1. rock salt-type NaF(110)–Li(110) interface: ML-r2SCAN+rVV10 with HSE06 band edges electron barrier 1.32 eV
2. Sn(100) on CaF2(110) (fluorite structure): ML-r2SCAN+rVV10 with HSE06 band edges electron barrier 4.35 eV